ML estimates for known or invented materials (not calculations).

compound	method	remark	work of separation [J/m²]
B-terminated zirconium diboride (0001) (aluminium diboride structure)/tungsten(110) interface	ML-r2SCAN+rVV10	this method failed a lab check	6.28